Machine-learning estimates for possibly hypothetical materials (not calculations).

Q: What does ML-r2SCAN+U+rVV10 give for CuMgO2 (space group Cmme, orthorhombic)?
A: The estimated energy band gap is 1.27 eV.